Within ML-r2SCAN+U and PBEsol+U, In3VO6 [R-3, rhombohedral] is found to have a strongest infrared line of 402 cm-1.